ML-HSE06 + spin-orbit coupling gives Al0.25Ga0.75As0.5Sb0.5/In0.375Al0.625Sb on GaSb(001) (remark: this method failed a lab check) a valence-band edge of Al0.25Ga0.75As0.5Sb0.5 above that of In0.375Al0.625Sb of -0.1 eV.

ML-HSE06 + spin-orbit coupling gives AlP/In0.4375Al0.3125Ga0.25P on GaP(001) (remark: this method failed a lab check) a valence-band edge of AlP above that of In0.4375Al0.3125Ga0.25P of -0.6 eV.

ML-HSE06 + spin-orbit coupling gives GaSb/InGaAs (In content 68.75%) on GaSb(110) (remark: this method failed a lab check) a valence-band edge of GaSb above that of In0.6875Ga0.3125As of 0.5 eV.

ML-HSE06 + spin-orbit coupling gives GaAs/Al0.625Ga0.375As0.6875P0.3125 on AlP(110) (remark: this method failed a lab check) a valence-band edge of GaAs above that of Al0.625Ga0.375As0.6875P0.3125 of 0.6 eV.

ML-HSE06 + spin-orbit coupling predicts that In0.4375Al0.5625As/GaAs0.0625Sb0.9375 on In0.25Al0.75As(001) (remark: this method failed a lab check) has a valence-band edge of In0.4375Al0.5625As above that of GaAs0.0625Sb0.9375 of -1.2 eV.

ML-HSE06 + spin-orbit coupling gives ZnSSe (Se content 81.25%)/ZnMgSe (Zn content 87.5%) on Hg0.3125Mg0.6875S(001) (remark: this method failed a lab check) a valence-band edge of ZnS0.1875Se0.8125 above that of Zn0.875Mg0.125Se of 0.1 eV.

ML-HSE06 + spin-orbit coupling gives AlAs0.875P0.125/Al0.5Ga0.5As0.5625P0.4375 on GaAs(001) (remark: this method failed a lab check) a valence-band edge of AlAs0.875P0.125 above that of Al0.5Ga0.5As0.5625P0.4375 of -0.2 eV.

ML-HSE06 + spin-orbit coupling gives GaAsSb (Sb content 68.75%)/AlSb on InP(001) (remark: this method failed a lab check) a valence-band edge of GaAs0.3125Sb0.6875 above that of AlSb of 0.2 eV.

ML-HSE06 + spin-orbit coupling gives Al0.125Ga0.875As0.5625Sb0.4375/Zn0.5625Cd0.4375S0.9375Te0.0625 on InP(001) (remark: this method failed a lab check) a valence-band edge of Al0.125Ga0.875As0.5625Sb0.4375 above that of Zn0.5625Cd0.4375S0.9375Te0.0625 of 1.3 eV.

ML-HSE06 + spin-orbit coupling predicts that InAs/In0.625Al0.0625Ga0.3125As on InP(001) (remark: this method failed a lab check) has a valence-band edge of InAs above that of In0.625Al0.0625Ga0.3125As of 0.2 eV.

ML-HSE06 + spin-orbit coupling gives SiGe (Ge content 90.625%)/SiGe (Ge content 43.75%) on Si(001) (remark: this method failed a lab check) a valence-band edge of Si0.09375Ge0.90625 above that of Si0.5625Ge0.4375 of 0.5 eV.

ML-HSE06 + spin-orbit coupling gives GaAsSb (Sb content 31.25%)/ZnSe on GaAs(110) (remark: this method failed a lab check) a valence-band edge of GaAs0.6875Sb0.3125 above that of ZnSe of 1.5 eV.

ML-HSE06 + spin-orbit coupling predicts that In0.75Ga0.25As0.9375P0.0625/GaAs0.0625Sb0.9375 on In0.25Al0.75As(001) (remark: this method failed a lab check) has a valence-band edge of In0.75Ga0.25As0.9375P0.0625 above that of GaAs0.0625Sb0.9375 of -0.8 eV.

ML-HSE06 + spin-orbit coupling gives CdSe/HgMgSe (Hg content 43.75%) on CdSe0.75Te0.25(110) (remark: this method failed a lab check) a valence-band edge of CdSe above that of Hg0.4375Mg0.5625Se of 0.1 eV.

ML-HSE06 + spin-orbit coupling predicts that SiGe (Ge content 18.75%)/Al0.75Ga0.25As0.9375Sb0.0625 on Si0.75Ge0.25(001) (remark: this method failed a lab check) has a valence-band edge of Si0.8125Ge0.1875 above that of Al0.75Ga0.25As0.9375Sb0.0625 of 0.0 eV.

ML-HSE06 + spin-orbit coupling predicts that AlSb/In0.125Al0.4375Ga0.4375As on InP(001) (remark: this method failed a lab check) has a valence-band edge of AlSb above that of In0.125Al0.4375Ga0.4375As of 0.5 eV.

ML-HSE06 + spin-orbit coupling predicts that In0.5Al0.0625Ga0.4375P/Al0.25Ga0.75As on GaAs(110) (remark: this method failed a lab check) has a valence-band edge of In0.5Al0.0625Ga0.4375P above that of Al0.25Ga0.75As of -0.4 eV.

ML-HSE06 + spin-orbit coupling gives AlGaAs (Al content 25%)/GaAs on GaAs(110) (remark: this method failed a lab check) a valence-band edge of Al0.25Ga0.75As above that of GaAs of -0.1 eV.

ML-HSE06 + spin-orbit coupling predicts that InAsP (P content 25%)/AlAsSb (Sb content 18.75%) on GaAs(001) (remark: this method failed a lab check) has a valence-band edge of InAs0.75P0.25 above that of AlAs0.8125Sb0.1875 of 0.4 eV.

ML-HSE06 + spin-orbit coupling predicts that MgSTe (Te content 75%)/Hg0.3125Cd0.625Mg0.0625Se0.0625Te0.9375 on MgS0.25Te0.75(001) (remark: this method failed a lab check) has a valence-band edge of MgS0.25Te0.75 above that of Hg0.3125Cd0.625Mg0.0625Se0.0625Te0.9375 of -0.9 eV.

ML-HSE06 + spin-orbit coupling gives InGaN (In content 25%)/In0.0625Al0.6875Ga0.25N on ZnO(10−10) (remark: this method failed a lab check) a valence-band edge of In0.25Ga0.75N above that of In0.0625Al0.6875Ga0.25N of 0.5 eV.

ML-HSE06 + spin-orbit coupling gives In0.125Ga0.875As0.6875P0.3125/Hg0.25Cd0.125Mg0.625S on ZnSe(110) (remark: this method failed a lab check) a valence-band edge of In0.125Ga0.875As0.6875P0.3125 above that of Hg0.25Cd0.125Mg0.625S of 1.6 eV.

ML-HSE06 + spin-orbit coupling gives Al0.3125Ga0.6875As0.75Sb0.25/In0.5Al0.375Ga0.125As on InP(001) (remark: this method failed a lab check) a valence-band edge of Al0.3125Ga0.6875As0.75Sb0.25 above that of In0.5Al0.375Ga0.125As of 0.4 eV.

ML-HSE06 + spin-orbit coupling predicts that InAlAs (In content 25%)/CdS on GaP(001) (remark: this method failed a lab check) has a valence-band edge of In0.25Al0.75As above that of CdS of 1.2 eV.